A fitted model's guesses for possibly hypothetical materials

ML-r2SCAN+rVV10 predicts that Cs3Pa3BiAuS11 (C2/c) has a DOS effective mass m*_DOS (holes) of 4.0 m0.
ML-r2SCAN+rVV10 gives GeOF5 (Pna21) a DOS effective mass m*_DOS (holes) of 22.6 m0.
ML-r2SCAN predicts that KBaSF (P4/nmm) has a DOS effective mass m*_DOS (holes) of 6.1 m0.
ML-r2SCAN+U+rVV10 gives C5H11NiAlO6 (P-1) a DOS effective mass m*_DOS (holes) of 10.8 m0.
ML-r2SCAN+rVV10 predicts that Cs3CdSn2Br9 (P-3m1) has a DOS effective mass m*_DOS (holes) of 1.00 m0.
ML-r2SCAN+rVV10 gives PbEr2O4 (P-1) a DOS effective mass m*_DOS (holes) of 4.1 m0.
ML-r2SCAN+U gives Ca7Zr8CdO24 (P-1) a DOS effective mass m*_DOS (holes) of 5.1 m0.
ML-r2SCAN+rVV10 gives CsInI2 (P21/c) a DOS effective mass m*_DOS (holes) of 2.61 m0.
ML-r2SCAN predicts that Cs6NbSiBiPd3Ru (P-1) has a DOS effective mass m*_DOS (holes) of 5.3 m0.
ML-r2SCAN+rVV10 gives Ba2ZnZrTe5 (Cm) a DOS effective mass m*_DOS (holes) of 0.72 m0.
ML-r2SCAN+U gives Sr2CdF6 (P21/c) a DOS effective mass m*_DOS (holes) of 15.8 m0.
ML-r2SCAN+U gives MgZr11O20 (Pm) a DOS effective mass m*_DOS (holes) of 4.7 m0.
ML-r2SCAN gives LiHg2InS4 (I-42m) a DOS effective mass m*_DOS (holes) of 1.72 m0.
ML-r2SCAN+U gives Mn2ZrO4 (P32) a DOS effective mass m*_DOS (holes) of 10.6 m0.
ML-r2SCAN+rVV10 predicts that C5H7BClNO2 (Pc) has a DOS effective mass m*_DOS (holes) of 8.5 m0.
ML-r2SCAN+rVV10 gives Ga2CrSe4 (P-1) a DOS effective mass m*_DOS (holes) of 3.69 m0.
ML-r2SCAN+rVV10 gives ZnGaAlSe3S (P1) a DOS effective mass m*_DOS (holes) of 1.89 m0.
ML-r2SCAN+U gives K2MoO3(SeO3) (P21/c) a DOS effective mass m*_DOS (holes) of 11.0 m0.
ML-r2SCAN+rVV10 gives YZnGeCl (R-3m) a DOS effective mass m*_DOS (holes) of 2.61 m0.
ML-r2SCAN+rVV10 gives La4H2CsP3O4 (P-1) a DOS effective mass m*_DOS (holes) of 3.51 m0.
ML-r2SCAN predicts that mullite-type Al8O5(BO4)(BO3)3 has a DOS effective mass m*_DOS (holes) of 9.8 m0.
ML-r2SCAN+rVV10 gives RbZnTaS4 (P21/m) a DOS effective mass m*_DOS (holes) of 3.16 m0.
ML-r2SCAN+U predicts that ZnCa4F12 (P21) has a DOS effective mass m*_DOS (holes) of 12.2 m0.
ML-r2SCAN+rVV10 gives SrAu2F8 (P2/c) a DOS effective mass m*_DOS (holes) of 9.6 m0.